Values estimated by a neural network for possibly hypothetical materials.

compound; theory; remark; predicted bandgap without tail states [eV]
a-Se-Te-Si-Ge (14 at.% Te, 13 at.% Si and 12 at.% Ge, balance Se); ML-r2SCAN+D3; a learned potential made the glass; 1.66